These calculated values have been blurred a little, so none is exact

compound; symmetry; case; theory; remark; result
monoclinic HfO2; P21/c; lanthanum in place of one hafnium atom paired with a fluorine interstitial; approximate HSE06; the host may rearrange around La_Hf–F_i(0); position of the 0/-2 level above the VBM 1.39 eV
α-Al2O3; -; complex of a C_O substitution and magnesium on the aluminum site; approximate HSE06; -; neutral-state association energy 2.34 eV
HfZrO4; Pc; Si_Hf substitutional defect with a vacancy on the Hf sublattice as its nearest neighbour, an ordered alloy; approximate HSE06; "the host may rearrange around Si_Hf–v_Hf(-1); the host may rearrange around v_Hf(-1); v_Hf can rearrange into a lower defect"; binding energy of the -1 complex 1.23 eV
hafnon, HfSiO4; -; P on Si's site; approximate HSE06; -; +1/-1 thermodynamic level (from VBM) 5.75 eV
GeO2; P3121; Br migration by the interstitial mechanism, α-quartz, charge -1; approximate HSE06; -; rate-limiting migration barrier (along [0 0 1]) 0.51 eV
diamond-cubic Ge; Fd-3m; one C atom in place of a host Ge atom immediately neighbouring the Li interstitial; approximate HSE06; -; binding energy (attraction positive) for C_Ge(0) + Li_i(+1) → C_Ge–Li_i(+1) -0.17 eV
monoclinic ZrO2; -; nearest-neighbour configuration of Ge on the Zr sublattice and a single Ga atom replacing Zr; approximate HSE06; "the host may rearrange around Ga_Zr–Ge_Zr(+2); the host may rearrange around Ga_Zr(+2)"; binding energy for E_F pinned at the host's own trapped hole's level 0.18 eV
ZrSiO4; -; interstitial Ti in the +4 charge state, zircon-type; approximate r2SCAN; In r2SCAN a form with the displaced host atom further from the guest, or the host further rearranged, lies up to 0.6 eV below the lowest compact form; migration barrier (along [0 0 1]) 0.93 eV